At the ML-r²SCAN+rVV10 with HSE06 band edges level, P4/nmm LaOBr(001) on P4/nmm SrTiN2(001) shows an E_v(LaOBr) - E_v(SrTiN2) of -4.16 eV.

According to ML-r²SCAN+rVV10 with HSE06 band edges, the InGaO3(11-20) (P63/mmc)/CaZrO3(001) (Pnma) interface has an E_v(InGaO3) - E_v(CaZrO3) of -0.13 eV.

At the ML-r²SCAN+rVV10 with HSE06 band edges level, the BaO2(001) (I4/mmm)/K2PtS2(001) (Immm) interface shows an E_v(BaO2) - E_v(K2PtS2) of -2.00 eV.

According to ML-r²SCAN+rVV10 with HSE06 band edges, the ZnTe(100) (F-43m)/AlP(110) (F-43m) interface has an E_v(ZnTe) - E_v(AlP) of 0.90 eV.

According to ML-r²SCAN+rVV10 with HSE06 band edges, the HfO2(111) (P21/c)/PtP2(100) (Pa-3) interface has an E_v(HfO2) - E_v(PtP2) of -2.92 eV.

According to ML-r²SCAN+rVV10 with HSE06 band edges, P-3m1 MgBr2(0001) on Pbam Bi2Al4O9(100) has an E_v(MgBr2) - E_v(Bi2Al4O9) of -2.38 eV.

According to ML-r²SCAN+rVV10 with HSE06 band edges, the PbTiO3(100) (P4mm)/BaTe3(100) (P-421m) interface has an E_v(PbTiO3) - E_v(BaTe3) of -0.46 eV.

According to ML-r²SCAN+rVV10 with HSE06 band edges, the CaCN2(01-12) (R-3m)/CdS(110) (F-43m) interface has an E_v(CaCN2) - E_v(CdS) of -0.05 eV.

According to ML-r²SCAN+rVV10 with HSE06 band edges, the PbZrO3(100) (Pbam)/LiRhO2(10-14) (R-3m) interface has an E_v(PbZrO3) - E_v(LiRhO2) of -0.13 eV.

According to ML-r²SCAN+rVV10 with HSE06 band edges, the CaTa4O11(10-12) (P6322)/InTaO4(110) (P2/c) interface has an E_v(CaTa4O11) - E_v(InTaO4) of 0.48 eV.

At the ML-r²SCAN+rVV10 with HSE06 band edges level, the BaO2(001) (I4/mmm)/Si(110) (Fd-3m) interface shows an E_v(BaO2) - E_v(Si) of -0.64 eV.

At the ML-r²SCAN+rVV10 with HSE06 band edges level, the MgTe2O5(010) (Pbcn)/Ag2SiS3(10-1) (P21/c) interface shows an E_v(MgTe2O5) - E_v(Ag2SiS3) of -0.61 eV.

At the ML-r²SCAN+rVV10 with HSE06 band edges level, the CaTiO3(100) (Pnma)/SiC(110) (F-43m) interface shows an E_v(CaTiO3) - E_v(SiC) of -2.66 eV.

At the ML-r²SCAN+rVV10 with HSE06 band edges level, the Ba2TiO4(001) (P21/c)/Zr3GeO8(101) (I-42m) interface shows an E_v(Ba2TiO4) - E_v(Zr3GeO8) of 0.22 eV.

At the ML-r²SCAN+rVV10 with HSE06 band edges level, the RuAl2(111) (Fddd)/Ba2NF(10-14) (R-3m) interface shows an E_v(RuAl2) - E_v(Ba2NF) of 1.85 eV.

At the ML-r²SCAN+rVV10 with HSE06 band edges level, the BaSb2O6(10-12) (P-31m)/As2Se3(010) (P21/c) interface shows an E_v(BaSb2O6) - E_v(As2Se3) of -2.69 eV.